Estimates, from a fitted model

Columns: ML-estimated heat conductivity [W m⁻¹ K⁻¹]; ML-estimated formation enthalpy [eV/atom]
Ca₀.₅₄Na₀.₄₆Fe₂As₂ = 2.48, -0.46
SrGa₂As₂ = 4.14, -0.76
ZnFe₁.₉Ga₀.₁O₄ = 7.3, -1.79
Na₀.₅₂Ag₀.₄₈Cl = 0.96, -1.38
Y₃SbO₃ = 2.25, -3.12
Mn₃As₂Te₆ = 1.41, -0.30
GdAsI = 1.16, -1.40
Ge₃Ni₂S₃ = 4.32, -0.37
HPbBr5 = 0.485, -0.51
GeO₃ = 7.1, -1.12
Gd₂.₉₆Ca₀.₀₄Fe₅O₁₂ = 4.46, -2.55
HfCu₄.₆₆Ag₀.₃₄ = 20.5, -0.14
Pm-3m TlAs = 11.4, 0.00
CoTe = 15.1, -0.20
PtP2.25As0.75 = 14.7, -0.50
Ce₂Lu₂O₇ = 5.4, -3.81
Sr₀.₉₉₉Y₀.₀₀₁MoS₄ = 2.08, -1.12
La1.08Yb0.92Si2O7 = 3.20, -3.55
HoSbRh = 10.2, -1.04
LiLu(SO₄)₂ = 2.58, -2.32
C₁.₇₅B₀.₂₅S₃ = 2.66, 0.11
MnAs3 = 4.17, -0.18
Zr₂CoS₂ClO₁₁ = 2.62, -2.27
Si0.44Ge0.56 = 62, -0.03
Na2YLuF8 = 3.42, -4.00
In0.1Ga0.9P = 23.9, -0.50
Ho₂SiTeO₄ = 2.49, -3.20
CrSnS₃ = 1.53, -0.72
Ag2HfHgSe4 = 0.353, -0.60
Cu₁₂Sc₄S₁₃ = 1.57, -0.97
Tl₃AgS₂ = 0.455, -0.30
RbY₀.₇₃Lu₀.₂₇F₄ = 1.89, -3.98